Surrogate-model predictions

We ran surrogate r²SCAN+rVV10 on a film of TiAl(101) on MoP(10-10) and found that its W_sep is 3.44 J/m^2. When I4/mmm TiAl3(001) on I-42d ZnSiAs2(100) is calculated with surrogate r²SCAN+rVV10 (remark: this method failed a lab check: work of separation), the W_sep is 2 J/m^2. When a film of Ir4Si5(100) on Zr(10-10) is calculated with surrogate r²SCAN+rVV10, the W_sep is 4.01 J/m^2. We ran surrogate r²SCAN+rVV10 on a film of IrO2(100) on Re(10-10) and found that its W_sep is 4.52 J/m^2. We ran surrogate r²SCAN+rVV10 on a film of Sc2C(10-10) on In(110) and found that its W_sep is 2.45 J/m^2. When a film of Co2MnAl(100) on Ba3In2O6(001) is calculated with surrogate r²SCAN+rVV10 (remark: this method failed a lab check: work of separation), the W_sep is 1.65 J/m^2. We ran surrogate r²SCAN+rVV10 on P63/mmc Zn(0001) on P21/c Ag2SiS3(10-1) (remark: this method failed a lab check: work of separation) and found that its W_sep is 0.55 J/m^2. When a film of ZrB2(0001) on Cu3Au(111) is calculated with surrogate r²SCAN+rVV10, the W_sep is 3.94 J/m^2. We ran surrogate r²SCAN+rVV10 on a film of PtGeSe(010) on cubic ZrO2(110) and found that its W_sep is 0.53 J/m^2. When a film of monoclinic MoO2(10-1) on CaCd2Sb2(10-11) is calculated with surrogate r²SCAN+rVV10 (remark: this method failed a lab check: work of separation), the W_sep is 0.81 J/m^2. We ran surrogate r²SCAN+rVV10 on a film of Pb2OClF(010) on cubic CdSe(110) and found that its W_sep is 0.35 J/m^2. When a film of NdNbO4(010) on tetragonal HfO2(101) is calculated with surrogate r²SCAN+rVV10, the W_sep is 1.57 J/m^2. When a film of Zr(0001) on NaInSe2(11-20) is calculated with surrogate r²SCAN+rVV10 (remark: this method failed a lab check: work of separation), the W_sep is 2.34 J/m^2. We ran surrogate r²SCAN+rVV10 on a film of hexagonal NbN(10-10) on LuMg(100) and found that its W_sep is 3.38 J/m^2. When Al(001) on MoB2(10−14) (rhombohedral MoB2 structure) is calculated with surrogate r²SCAN+rVV10 (remark: this method has passed no lab check, and failed one on pairs that react), the W_sep is 2.86 J/m^2. When a film of PbCl2(001) on ZnTiO3(0001) is calculated with surrogate r²SCAN+rVV10, the W_sep is 0.53 J/m^2. When Pt3Sn(111) on CaSnO3(001) (orthorhombic perovskite structure) is calculated with surrogate r²SCAN+rVV10 (remark: this method failed a lab check: a work of adhesion's change between two substrates), the W_sep is 1.38 J/m^2. We ran surrogate r²SCAN+rVV10 on Fm-3m Al(100) on I4/mcm TlInSe2(100) (remark: this method failed a lab check: work of separation) and found that its W_sep is 0.45 J/m^2. When a film of TiAl(101) on SnTe(110) is calculated with surrogate r²SCAN+rVV10 (remark: this method failed a lab check: work of separation), the W_sep is 1.42 J/m^2. When a film of In(101) on WTe2(001) is calculated with surrogate r²SCAN+rVV10, the W_sep is 0.48 J/m^2. We ran surrogate r²SCAN+rVV10 on a film of Tm(10-10) on TmTl(110) and found that its W_sep is 2.09 J/m^2. We ran surrogate r²SCAN+rVV10 on P4/mbm V3B2(100) on Cmcm YSi(111) and found that its W_sep is 3.21 J/m^2. When a film of CaIn2P2(0001) on SrZnF4(112) is calculated with surrogate r²SCAN+rVV10, the W_sep is 0.98 J/m^2. We ran surrogate r²SCAN+rVV10 on a film of InAs(110) on PtS(100) and found that its W_sep is 1.23 J/m^2. We ran surrogate r²SCAN+rVV10 on a film of Zr5Si3(10-11) on Pt3Si(10-1) and found that its W_sep is 4.32 J/m^2. We ran surrogate r²SCAN+rVV10 on a film of TaRu(101) on BeSiN2(010) (remark: this method failed a lab check: work of separation) and found that its W_sep is 2.74 J/m^2. When a film of Na2Se(110) on KI(100) is calculated with surrogate r²SCAN+rVV10, the W_sep is 0.23 J/m^2. We ran surrogate r²SCAN+rVV10 on Fm-3m Ag(110) on R-3c LaCuO3(11-20) and found that its W_sep is 1.6 J/m^2. We ran surrogate r²SCAN+rVV10 on a film of Sr2NI(10-14) on PbCl2(001) and found that its W_sep is 0.54 J/m^2. When a film of Rh(111) on MnAl(001) is calculated with surrogate r²SCAN+rVV10, the W_sep is 5.04 J/m^2. We ran surrogate r²SCAN+rVV10 on a film of YP(100) on LaCuOS(001) (remark: this method failed a lab check: work of separation) and found that its W_sep is 1.9 J/m^2. When a film of AlInAs2(112) [zincblende (110)] on GaAs(110) is calculated with surrogate r²SCAN+rVV10, the W_sep is 1.68 J/m^2.